Predictions of a model fitted to DFT for possibly hypothetical materials (not calculations)

ML-r2SCAN+rVV10 gives the (11-20) surface of CeBaI6 (R-3) a valence band maximum below the vacuum level of 6.6 eV.
ML-HSE06+SOC predicts that the In0.5625Ga0.4375As/AlAs0.5P0.4375Sb0.0625 interface, strained to InP (001) (remark: this method failed a lab check) has a CBM of the second layer relative to the first layer of 0.4 eV.